Approximate values: calculated results with some random noise added.

For reference, the approximate r²SCAN transition level (2+/0) above E$_{v}$ for the H–Zr complex (H$_\text{i}$–Zr$_\text{Al}$) in alpha-Al$_{2}$O$_{3}$ (No. 167) is 3.46 eV.
Based on approximate r²SCAN, the donor level (+/0) above E$_{v}$ for the N–S complex (N$_\text{i}$–S$_\text{N}$) in wurtzite AlN (No. 186) is estimated at about 1.2 eV.
Based on approximate PBE0, the donor level (+/0) above E$_{v}$ for the Y–W complex (Y$_\text{Hf}$–W$_\text{Hf}$) in monoclinic HfZrO$_{4}$ (No. 7, ordered alloy phase) is estimated at 3.50 eV.
For interstitial O in monoclinic ZrO2 (P21/c), the approximate r²SCAN transition level (2+/0) above E$_{v}$ is about 0.5 eV.
At the approximate HSE level, the double acceptor level (−/2−) above E$_{v}$ for Ge on C's site next to interstitial C in C (Fd-3m) (remark: Ge_C–C_i(-2) may not be converged) is 5.4 eV.
Approximate HSE | vanadium (V, which isn't a vacancy) on Si's site next to interstitial C in 4H-SiC (P63mc) | triple donor level (3+/2+) above E$_{v}$ | 0.4 eV
